# ML estimates for materials that may not exist (not calculations)

1. interface of Ga0.6875In0.3125As with Al0.625Ga0.375As0.4375Sb0.5625 on InAs(001): ML-HSE06 + spin-orbit coupling (remark: this method failed a lab check) conduction band step from In0.3125Ga0.6875As to Al0.625Ga0.375As0.4375Sb0.5625 1.0 eV
2. interface of Ge0.09375Si0.90625 with Ge0.03125Si0.96875 on Ge(110): ML-HSE06 + spin-orbit coupling (remark: this method failed a lab check) conduction band step from Si0.90625Ge0.09375 to Si0.96875Ge0.03125 0.0 eV
3. interface of Ge0.75Si0.25 with Ge0.5625Si0.4375 on Si(001): ML-HSE06 + spin-orbit coupling (remark: this method failed a lab check) conduction band step from Si0.25Ge0.75 to Si0.4375Ge0.5625 -0.1 eV
4. interface of Al0.875Ga0.125As0.1875P0.8125 with GaAs on GaAs(001): ML-HSE06 + spin-orbit coupling (remark: this method failed a lab check) conduction band step from Al0.875Ga0.125As0.1875P0.8125 to GaAs 0.2 eV